Estimated by a model fitted to DFT

[ML-HSE06] 3C-silicon carbide, (O(C) + Ge(Si)) complex: association energy for Fermi level at the conduction band minimum (energy released on pairing) = 0.31 eV
[estimated HSE06] θ-alumina, (Zn(Al) + Fe(Al)) complex: association energy for Fermi level in the middle of the gap (energy released on pairing) = 0.09 eV
[estimated HSE06] monoclinic hafnium oxide (P21/c), (Co(i) + N(O)) complex: association energy for N(O)²⁺ + Co(i)³⁺ → (N(O)–Co(i))⁵⁺ (energy released on pairing) = -0.69 eV
[ML-estimated HSE06] HfZrO4 (Pc), Ba on Hf's site next to W on Hf's site, an ordered alloy (remark: shallow levels aren't counted): (4-/3-) level's depth below the conduction band minimum = 0.41 eV
[surrogate HSE06] wurtzite aluminum nitride (P63mc), (Va(N) + Si(N)) complex: association energy for Si(N)⁺ + Va(N)⁺ → (Si(N)–Va(N))²⁺ (energy released on pairing) = 0.47 eV
[ML-estimated HSE06] quartz (silica) (P3221), (O(i) + Al(Si)) complex: association energy for Al(Si)⁺ + O(i)⁺ → (Al(Si)–O(i))²⁺ (energy released on pairing) = 1.77 eV
[ML-estimated HSE06] diamond (carbon), (Na(i) + Al(C)) complex: association energy for Fermi level in the middle of the gap (energy released on pairing) = 1.3 eV
[ML-estimated r2SCAN] InP (F-43m), Cr migration by the interstitial mechanism, zinc-blende, charge +3: migration barrier = 1.49 eV
[ML-estimated HSE06] HfSiO4 (I41/amd), Mn on Hf's site next to interstitial H: association energy for Mn(Hf)²⁻ + H(i)⁺ → (Mn(Hf)–H(i))⁻ (energy released on pairing) = 1.66 eV
[estimated HSE06] InGaZnO4 (P2/m), Ta on In's site next to a vacancy of O, an ordered alloy: association energy for Ta(In)²⁺ + Va(O)²⁺ → (Ta(In)–Va(O))⁴⁺ (energy released on pairing) = -1 eV
[estimated HSE06] 2H-molybdenum disulfide, (Se(S) + B(Mo)) complex: association energy for Fermi level at the valence band maximum (energy released on pairing) = 0.21 eV
[surrogate r2SCAN] zinc oxide (P63mc), interstitial palladium diffusion, wurtzite, +2 charge state: migration barrier = 0.91 eV
[surrogate HSE06] CuAu-I ordered InGaAs2 (P-4m2), Hf on In's site next to interstitial Cu, an ordered alloy: association energy for Hf(In)⁺ + Cu(i)⁺ → (Hf(In)–Cu(i))²⁺ (energy released on pairing) = -0.23 eV
[estimated r2SCAN] cadmium telluride (F-43m), interstitial phosphorus diffusion, zinc-blende, +3 charge state: migration barrier = 1.02 eV
[surrogate HSE06] sinoite (disilicon dinitride oxide), (P(N) + B(Si)) complex: association energy for B(Si)⁺ + P(N)⁺ → (B(Si)–P(N))²⁺ (energy released on pairing) = 3.03 eV
[ML-estimated HSE06] rutile GeO2 (P42/mnm), vacancy of Ge next to interstitial Fe: association energy for Va(Ge)²⁻ + Fe(i)²⁺ → (Va(Ge)–Fe(i))⁰ (energy released on pairing) = 5.34 eV
[ML-HSE06] diamond-cubic germanium, (Te(Ge) + As(Ge)) complex: association energy for As(Ge)⁺ + Te(Ge)²⁺ + e⁻ → (As(Ge)–Te(Ge))²⁺ (energy released on pairing) = -0.25 eV
[ML-HSE06] monoclinic ZrO2 (P21/c), Sn on Zr's site next to interstitial Cl: association energy for Sn(Zr)⁰ + Cl(i)⁺ → (Sn(Zr)–Cl(i))⁺ (energy released on pairing) = 0.24 eV
[estimated HSE06] β-Ga2O3 (C2/m), Ge on Ga's site next to interstitial C: association energy for Ge(Ga)⁺ + C(i)²⁺ → (Ge(Ga)–C(i))³⁺ (energy released on pairing) = -0.69 eV
[ML-HSE06] wurtzite BeO (P63mc), Hf on Be's site next to S on O's site: association energy for Fermi level in the middle of the gap (energy released on pairing) = 0.34 eV
[ML-predicted HSE06] c-silicon, (Cr(i) + Cr(i)) complex (remark: shallow levels aren't counted): (0/+) level relative to the valence band maximum = 0.99 eV
[surrogate HSE06] C-type yttrium oxide, (W(Y) + Fe(Y)) complex: association energy for Fe(Y)⁺ + W(Y)³⁺ → (Fe(Y)–W(Y))⁴⁺ (energy released on pairing) = -0.41 eV
[surrogate r2SCAN] zinc selenide (F-43m), vacancy-mediated manganese diffusion on the zinc sublattice, zinc-blende, -2 charge state: migration barrier = 1.38 eV
[surrogate r2SCAN] zinc telluride (F-43m), interstitial tungsten diffusion, zinc-blende, +3 charge state: migration barrier = 1.49 eV